Task: estimate the ML-HSE06 result for a N vacancy (V_N) in GaSiCN [R3m, No. 160] (remark: further charges may be stable).
Answer: transition level above valence band (+1/0) 2.8 eV

Task: estimate the ML-r2SCAN+rVV10 result for the MgAl2Te4 homobilayer (remark: this method failed a lab check).
Answer: work of separation 0.23 J/m²

Task: estimate the ML-r2SCAN result for ErAgIn [P-62m, No. 189].
Answer: formation energy -0.5 eV/atom

Q: What does ML-r2SCAN give for Cs3RuF6 [Cmcm, No. 63]?
A: The hole mass is 36 m_e.

Q: What does ML-r2SCAN give for Ta3Cd on amorphous HfO2 (remark: a learned potential made the glass; this method failed a lab check)?
A: The effective work function is 3.7 eV.

Q: What does ML-r2SCAN+rVV10 with HSE06 band edges give for a tetragonal CuAl2(110) contact on monoclinic Ba3P14(010) (remark: this method failed a lab check)?
A: The electron barrier is 0.8 eV.

Task: estimate the ML-HSE06 result for melt-quenched amorphous Si0.52Al0.44La0.04O1.76 (remark: a learned potential made the glass).
Answer: predicted gap with tail states 5.6 eV

Task: estimate the ML-r2SCAN with HSE06 band edges result for Mg on Sc's site in Sc2W3O12 [Pbcn] (remark: further charges may be stable).
Answer: transition level above valence band (0/-1) 1.4 eV

Q: What does ML-r2SCAN give for the (311) surface of Sc2FeRh5B2 [P4/mbm, No. 127]?
A: The work function is 4.2 eV.

Q: What does ML-r2SCAN+U give for Ca3Mn2V2O12 [P1, No. 1]?
A: The bulk modulus is 163 GPa.

Q: What does ML-r2SCAN give for the (20-1) surface of Na2ZnB6O11 [C2/c, No. 15] (from the bulk band edges)?
A: The ionization potential is 7.3 eV.

Task: estimate the ML-r2SCAN result for the (021) surface of LiBe4BN4 [Pmmn].
Answer: ionization potential 4.1 eV

Task: estimate the ML-r2SCAN+rVV10 result for Sn2BiF [Fm-3m, No. 225].
Answer: formation energy -0.6 eV/atom

Q: What does ML-r2SCAN+rVV10 with HSE06 band edges give for the TaSe2/single-layer ZrSe2 contact (remark: this method failed a lab check)?
A: The electron barrier is 0.6 eV.

Task: estimate the ML-r2SCAN+U result for Sr4Co7As3H3O23 [P3, No. 143] (remark: without LO-TO splitting).
Answer: highest zone-center phonon 3154 cm-1

Q: What does ML-r2SCAN with HSE06's shift give for melt-quenched amorphous In9S23Te68 (remark: a learned potential made the glass; this method failed a lab check)?
A: The predicted Tauc gap is 0.6 eV.